{"formula": "Ti2ZrO6", "sg": "Pnna, No. 52", "xc": "ML-r²SCAN", "electronic part of the relative permittivity (εel)": 5.86}
{"formula": "amorphous P21Te59Se20", "xc": "ML-r2SCAN+rVV10", "remark": "a learned potential made the glass", "ΔEf [eV atom⁻¹]": 0.12}